Within ML-r2SCAN+rVV10, amorphous Te57Se26Sb17 (remark: a learned potential made the glass) is found to have a Young's modulus of 19 GPa.
amorphous Cr63Ir26Sc11 was studied in ML-DFT-r2SCAN (remark: a learned potential made the glass; the modulus is about 15% above a fully relaxed glass's), where its Young's modulus equals 118 GPa.
amorphous Se65Ge21As8Al6 was studied in ML-r2SCAN+rVV10 (remark: a learned potential made the glass), where its Young's modulus equals 17 GPa.
amorphous Fe58Sn25W17 was studied in ML-DFT-r2SCAN (remark: a learned potential made the glass; the modulus is about 15% above a fully relaxed glass's), where its Young's modulus equals 105 GPa.
Within ML-r2SCAN+rVV10, amorphous Ga37Ge9Te31Se23 (remark: a learned potential made the glass) is found to have a Young's modulus of 35 GPa.
amorphous P68Zr32 was studied in ML-DFT-r2SCAN (remark: a learned potential made the glass; the modulus is about 15% above a fully relaxed glass's), where its Young's modulus equals 105 GPa.
amorphous HfO2-Ta2O5-TeO2 (25 mol% Ta2O5 and 17.5 mol% TeO2, balance HfO2) was studied in ML-r2SCAN+rVV10 (remark: a learned potential made the glass), where its Young's modulus equals 103 GPa.
Within ML-DFT-r2SCAN, amorphous Fe67P13Sc9C11 (remark: a learned potential made the glass; the modulus is about 15% above a fully relaxed glass's) is found to have a Young's modulus of 141 GPa.